Estimated by a model fitted to DFT

LaAlO3 (R-3c, #167), Nb_{i} migration, rhombohedral, 1+ charge state by surrogate HSE06 → migration barrier 1.47 eV
Al2O3 (C2/m, #12), Sb_{i} migration, θ-phase, 1+ charge state by ML-estimated r²SCAN → migration barrier 0.48 eV
Ge-I, P_{Ge}-N_{i} complex by ML-estimated HSE06 → pair binding energy ((P_{Ge}–N_{i})• from P_{Ge}• + N_{i}×, > 0 is attractive) 0.42 eV
alpha-quartz SiO2 (P3221, #154), Ca_{Si}-C_{i} complex by estimated HSE06 → pair binding energy ((Ca_{Si}–C_{i})× from Ca_{Si}′ + C_{i}•, > 0 is attractive) 3.75 eV
alpha-quartz GeO2 (P3121), Lu on Ge's site next to Si on Ge's site by surrogate HSE06 (remark: shallow levels aren't counted) → trap level Et − Ev (+/0) 1.04 eV
m-HfO2, N_{O}-Ni_{i} complex by estimated HSE06 → pair binding energy (neutral pair from neutral constituents, > 0 is attractive) 2.44 eV
wurtzite BeO (P63mc), Si on Be's site next to Te on O's site by ML-estimated HSE06 (remark: shallow levels aren't counted) → trap depth Ec − Et (0/2−) 1.44 eV
beta-Si3N4, La_{Si}-Si_{N} complex by ML-predicted HSE06 → pair binding energy (neutral pair from neutral constituents, > 0 is attractive) 3.64 eV
alpha-GaN, B_{Ga}-La_{Ga} complex by ML-predicted HSE06 (remark: shallow levels aren't counted) → trap level Et − Ev (+/0) 0.52 eV
ordered Hf0.5Zr0.5O2 (Pc, #7), B_{Zr}-Te_{O} complex, alloy in an ordered configuration by ML-predicted HSE06 → pair binding energy ((B_{Zr}–Te_{O})••••••• from B_{Zr}• + Te_{O}••••••, > 0 is attractive) 4.65 eV
rutile SnO2 (P42/mnm), Zn on Sn's site next to interstitial Mn by ML-HSE06 → pair binding energy (p-type limit, EF = Ev, > 0 is attractive) 1.8 eV
ceria (CeO2) (Fm-3m), Lu on Ce's site next to N on O's site by ML-estimated HSE06 (remark: shallow levels aren't counted) → trap level Et − Ev (4+/3+) 1.31 eV
rutile (TiO2), Na_{Ti}-Sn_{Ti} complex by estimated HSE06 → pair binding energy (neutral pair from neutral constituents, > 0 is attractive) 0.14 eV
Ag (Fm-3m, #225), Vac_{Ag}-mediated Hf_{Ag} diffusion, fcc by estimated r²SCAN → migration barrier 0.77 eV
La2O3 (P-3m1), Re migration by the vacancy mechanism, hexagonal, on La's site, paired with a vacancy of La, charge -3 by ML-estimated r²SCAN → migration barrier 2.17 eV
Si-I, Ag_{Si}-Mn_{i} complex by estimated HSE06 (remark: shallow levels aren't counted) → trap level Et − Ev (0/−) 0.97 eV
sphalerite (ZnS), pair made of fluorine in an interstitial position and vanadium in an interstitial position by estimated HSE06 → pair binding energy (neutral pair from neutral constituents, > 0 is attractive) 3.18 eV
Sc2O3 (Ia-3), I migration by the interstitial mechanism, bixbyite, charge -1 by estimated HSE06 → migration barrier 1.63 eV
monoclinic Ga2O3, W_{Ga}-Zr_{Ga} complex by surrogate HSE06 (remark: shallow levels aren't counted) → trap level Et − Ev (2+/+) 3.17 eV
wurtzite ZnO (P63mc, #186), As_{O}-As_{Zn} complex by estimated HSE06 (remark: shallow levels aren't counted) → trap level Et − Ev (3+/2+) 0.16 eV
ZnSe (F-43m, #216), Vac_{Se}-mediated S_{Se} diffusion, zinc-blende, neutral charge state by ML-predicted r²SCAN → migration barrier 2.25 eV
zinc-blende Si0.5Ge0.5, B_{Ge}-Na_{i} complex, alloy in an ordered configuration by surrogate HSE06 → pair binding energy ((B_{Ge}–Na_{i})× from B_{Ge}′ + Na_{i}•, > 0 is attractive) 0.29 eV
SiC (P63mc), Mn migration by the interstitial mechanism, 4H, charge +3 by estimated r²SCAN → migration barrier 2.88 eV
hafnon (HfSiO4), Ge_{Hf}-Sb_{Hf} complex by estimated HSE06 → pair binding energy (EF = Ev + Eg/2, > 0 is attractive) 0.05 eV
c-In2O3, N_{O}-Fe_{i} complex by ML-HSE06 → pair binding energy ((N_{O}–Fe_{i})••••• from N_{O}••• + Fe_{i}••, > 0 is attractive) -1.45 eV
rock-salt MgO, Al_{Mg}-F_{i} complex by ML-estimated HSE06 (remark: shallow levels aren't counted) → trap level Et − Ev (2+/+) 0.23 eV
cubic GaP, Zr_{Ga}-Vac_{Ga} complex by surrogate HSE06 → pair binding energy (p-type limit, EF = Ev, > 0 is attractive) 0.33 eV
2H-MoS2 (P63/mmc, #194), N_{S}-Zn_{Mo} complex by ML-HSE06 → pair binding energy (p-type limit, EF = Ev, > 0 is attractive) 0.32 eV
zinc-blende GaAs (F-43m, #216), S_{As}-Ta_{Ga} complex by ML-predicted HSE06 → pair binding energy ((S_{As}–Ta_{Ga})••• from S_{As}• + Ta_{Ga}••, > 0 is attractive) -0.86 eV
2H-WSe2, Ba_{W}-Nb_{W} complex by estimated HSE06 (remark: shallow levels aren't counted) → trap level Et − Ev (0/−) 0.47 eV
zinc-blende InP (F-43m, #216), pair made of a substitutional boron impurity at the indium site and vanadium in an interstitial position by surrogate HSE06 (remark: shallow levels aren't counted) → trap level Et − Ev (+/0) 1.27 eV
ZrSiO4 (I41/amd, #141), Vac_{O}-mediated Cl_{O} diffusion, zircon-type, 3+ charge state by estimated r²SCAN → migration barrier 2.72 eV